Neural-network predictions for possibly hypothetical materials

ML-r2SCAN with HSE06's shift gives glassy La31.3P7.3O53.4N8 (remark: a learned potential made the glass; this method failed a lab check) a n at 633 nm of 2.068.
ML-r2SCAN with HSE06's shift predicts that glassy zinc hafnium indium gallium oxide (Zn0.33Hf0.31In0.25Ga0.11O1.49) (remark: a learned potential made the glass; this method failed a lab check) has a n at 633 nm of 2.033.
ML-r2SCAN with HSE06's shift gives amorphous Zr53Y47 oxide (remark: a learned potential made the glass; this method failed a lab check) a n at 633 nm of 2.093.
ML-r2SCAN with HSE06's shift predicts that glassy Sr28.9Zr14.5La1.8O43.3N11.5 (remark: a learned potential made the glass; this method failed a lab check) has a n at 633 nm of 2.050.
ML-r2SCAN with HSE06's shift gives glassy tantalum tungsten hafnium oxide (Ta0.52W0.37Hf0.11O2.63) (remark: a learned potential made the glass; this method failed a lab check) a n at 633 nm of 1.995.
ML-r2SCAN with HSE06's shift predicts that glassy zirconium lanthanum hafnium oxide (Zr0.54La0.39Hf0.07O1.805) (remark: a learned potential made the glass; this method failed a lab check) has a n at 633 nm of 2.120.
ML-r2SCAN with HSE06's shift predicts that glassy boron titanium aluminum oxide (B0.66Ti0.23Al0.11O1.615) (remark: a learned potential made the glass; this method failed a lab check) has a n at 633 nm of 1.714.
ML-r2SCAN with HSE06's shift gives glassy zinc magnesium indium oxide (Zn0.52Mg0.4In0.08O1.04) (remark: a learned potential made the glass; this method failed a lab check) a n at 633 nm of 1.928.
ML-r2SCAN with HSE06's shift predicts that glassy aluminum indium silicon phosphorus oxide (Al0.43In0.34Si0.16P0.07O1.65) (remark: a learned potential made the glass; this method failed a lab check) has a n at 633 nm of 1.761.
ML-r2SCAN with HSE06's shift predicts that amorphous Sr51Hf44Ta5 oxide (remark: a learned potential made the glass; this method failed a lab check) has a n at 633 nm of 1.900.
ML-r2SCAN with HSE06's shift predicts that glassy Si-Y-Zn-O (cation ratio Si:Y:Zn = 86:7:7) (remark: a learned potential made the glass; this method failed a lab check) has a n at 633 nm of 1.517.
ML-r2SCAN with HSE06's shift gives glassy Ta12.7Si12Ti7.8O60.1N7.4 (remark: a learned potential made the glass; this method failed a lab check) a n at 633 nm of 2.002.